Values estimated by a neural network for known or invented materials:

amorphous Ta0.69Ga0.17Ge0.14O2.26 / ML-r²SCAN with HSE06's shift (remark: a learned potential made the glass; this method failed a lab check) / predicted Tauc gap: 4.80 eV
amorphous Si0.06Te0.94 / ML-r²SCAN with HSE06's shift (remark: a learned potential made the glass; this method failed a lab check) / predicted Tauc gap: 0.54 eV
amorphous Ga0.23As0.18Se0.59 / ML-r²SCAN with HSE06's shift (remark: a learned potential made the glass; this method failed a lab check) / predicted Tauc gap: 1.59 eV
amorphous Zr67Fe33 oxide / ML-r²SCAN with HSE06's shift (remark: a learned potential made the glass; this method failed a lab check) / predicted Tauc gap: 4.32 eV
amorphous Ge0.23Te0.51S0.26 / ML-r²SCAN with HSE06's shift (remark: a learned potential made the glass; this method failed a lab check) / predicted Tauc gap: 0.82 eV
amorphous Hf55B38Bi7 oxide / ML-r²SCAN with HSE06's shift (remark: a learned potential made the glass; this method failed a lab check) / predicted Tauc gap: 5.00 eV
amorphous AlLaOxNy (Al:La = 59:41, O:N = 84:16) / ML-r²SCAN with HSE06's shift (remark: a learned potential made the glass; this method failed a lab check) / predicted Tauc gap: 4.39 eV
amorphous Nb74P26 oxide / ML-r²SCAN with HSE06's shift (remark: a learned potential made the glass; this method failed a lab check) / predicted Tauc gap: 4.19 eV